{"compound": "SrLaNSe", "space_group": "R3m, rhombohedral", "system": "point defect V_{N}", "method": "ML-HSE06", "remark": "further charges may be stable", "transition level ε(1+/0) measured from the VBM [eV]": 2.30}
{"compound": "AlSr electrode on a-ZrO2, with 7 O/nm² at the interface", "method": "ML-r²SCAN", "remark": "a learned potential made the glass", "ideal work of separation with unrelaxed surfaces [J m⁻²]": 3.03}
{"compound": "BaSm2PtO5", "space_group": "P4/mbm, tetragonal", "system": "point defect K_{Ba}", "method": "ML-r2SCAN with HSE06 band edges", "remark": "further charges may be stable; 4f levels left out", "transition level ε(1+/0) measured from the VBM [eV]": 0.35}
{"compound": "glassy Ge4Si16Se80 (at.%)", "method": "ML-HSE06", "remark": "a learned potential made the glass", "estimated band gap (tail states excluded) [eV]": 2.51}